Estimates for ideal, clean interfaces

Within ML-estimated r2SCAN+rVV10, I4/mmm Gd2BiO2(103) on C2/m Zn2V2O7(110) (remark: this method failed a lab check: work of separation) is found to have a separation work of 1.56 J/m². Within ML-estimated r2SCAN+rVV10, Im-3m W(111) on P-421c Pd4Se(001) is found to have a separation work of 5.07 J/m². the PtCoO2(0001) (R-3m)/CaTiO3(100) (Pnma) interface was studied in ML-estimated r2SCAN+rVV10 (remark: this method failed a lab check: work of separation), where its separation work equals 2.42 J/m². the LuPd(111) (Pm-3m)/LiGa(110) (Fd-3m) interface was studied in ML-estimated r2SCAN+rVV10, where its separation work equals 2.04 J/m². the MnGa(001) (P4/mmm)/BaTiO3(100) (P4mm) interface was studied in ML-estimated r2SCAN+rVV10 (remark: this method failed a lab check: work of separation), where its separation work equals 2.58 J/m². Within ML-estimated r2SCAN+rVV10, Cmcm Zr3AlN(010) on I41/amd HfSiO4(101) (remark: this method failed a lab check: work of separation) is found to have a separation work of 2.25 J/m². the KNdS2(10-14) (R-3m)/GaSb(100) (F-43m) interface was studied in ML-estimated r2SCAN+rVV10, where its separation work equals 0.66 J/m². the Sc3InN(110) (Pm-3m)/Nb3B2(100) (P4/mbm) interface was studied in ML-estimated r2SCAN+rVV10, where its separation work equals 3.42 J/m². the Nb5B6(010) (Cmmm)/Rb2CaH4(001) (I4/mmm) interface was studied in ML-estimated r2SCAN+rVV10 (remark: this method failed a lab check: work of separation), where its separation work equals 0.65 J/m². the Zr5Ge3(0001) (P6_3/mcm)/PtTe(0001) (R-3m) interface was studied in ML-estimated r2SCAN+rVV10, where its separation work equals 2 J/m². Within ML-estimated r2SCAN+rVV10, the IrO2(110) (P4_2/mnm)/AgYTe2(100) (P-42_1m) interface (remark: this method failed a lab check: work of separation) is found to have a separation work of 2.05 J/m². Pt(111) on Ti-terminated Mn5Si3-type Ti5Si3(0001) was studied in ML-estimated r2SCAN+rVV10 (remark: this method has passed no lab check, and failed one on pairs that react), where its ideal work of separation (W_sep) equals 5.46 J/m².